Calculated results with some random noise added

At the approximate HSE06 level, F substituting for O and a single S atom replacing O on neighbouring sites in monoclinic HfO2 (remark: F_O–S_O(+7) is lower with its parts further apart; F_O–S_O(+7) may not be converged; S_O(+8) may not be converged; a level of F_O–S_O may be missing) shows a Fermi-level-dependent binding energy at the host's own trapped hole's level of -1.54 eV.